Estimated by a model fitted to DFT

ML-r²SCAN+rVV10 run on Fddd TiGe2(001) on Fm-3m CeO2(111) (remark: this method failed a lab check: work of separation) finished: W_sep = 1.7 J m⁻²
ML-r²SCAN+rVV10 run on Pnma PtSi(101) on R-3m RbTbSe2(0001) (remark: this method failed a lab check: work of separation) finished: W_sep = 0.5 J m⁻²
ML-r²SCAN+rVV10 run on Ta(111) (Im-3m)/Y2C(0001) (R-3m) interface finished: W_sep = 2.5 J m⁻²
ML-r²SCAN+rVV10 run on Fm-3m TbTe(100) on Fm-3m Ir(100) finished: W_sep = 3.2 J m⁻²
ML-r²SCAN+rVV10 run on LaSn3(111) (Pm-3m)/BaTiSi3O9(0001) (P-6c2) interface (remark: this method failed a lab check: work of separation) finished: W_sep = 1.4 J m⁻²
ML-r²SCAN+rVV10 run on TiRu(111) (Pm-3m)/TiC(100) (Fm-3m) interface finished: W_sep = 3.4 J m⁻²
ML-r²SCAN+rVV10 run on BN(0001) (P63/mmc)/AgYTe2(100) (P-421m) interface finished: W_sep = 0.2 J m⁻²
ML-r²SCAN+rVV10 run on I4/mmm Sr3Ti2O7(001) on Fm-3m MgSe(100) finished: W_sep = 1.2 J m⁻²
ML-r²SCAN+rVV10 run on YRh2(111) (Fd-3m)/PdCu3(111) (Pm-3m) interface finished: W_sep = 3.3 J m⁻²
ML-r²SCAN+rVV10 run on Ti5Si3(10-10) (P63/mcm)/DyCl3(021) (Cmcm) interface (remark: this method failed a lab check: work of separation) finished: W_sep = 1.3 J m⁻²
ML-r²SCAN+rVV10 run on BN(110) (F-43m)/KI(100) (Fm-3m) interface finished: W_sep = 0.3 J m⁻²
ML-r²SCAN+rVV10 run on PaIr3(100) (Pm-3m)/CuAlO2(01-12) (R-3m) interface (remark: this method failed a lab check: work of separation) finished: W_sep = 1.6 J m⁻²
ML-r²SCAN+rVV10 run on Pm-3m NiAl(110) on P63/mmc Ti2GaN(0001) finished: W_sep = 4.4 J m⁻²
ML-r²SCAN+rVV10 run on V(110) (Im-3m)/NiTiO3(0001) (R-3) interface (remark: this method failed a lab check: work of separation) finished: W_sep = 3.1 J m⁻²
ML-r²SCAN+rVV10 run on TaN(11-20) (P-62m)/ZrW2(111) (Fd-3m) interface finished: W_sep = 4.4 J m⁻²
ML-r²SCAN+rVV10 run on Sc5Ge3(10-10) (P63/mcm)/AlGaAs2(112) (P-4m2) [zincblende (110)] interface (remark: this method failed a lab check: work of separation) finished: W_sep = 2.2 J m⁻²